Surrogate-model predictions

formula	system	functional	remark	result
monoclinic HfO2	single Nb atom replacing Hf and the Ta_Hf substitutional defect on neighbouring sites	ML-predicted HSE06	shallow levels aren't counted	ε(-1/-2) referenced to the valence band edge 5.38 eV
4H-SiC	1NN complex of the Al_Si substitutional defect with a single K atom replacing Si	surrogate HSE06	-	equilibrium binding energy at the conduction band's bottom -1.2 eV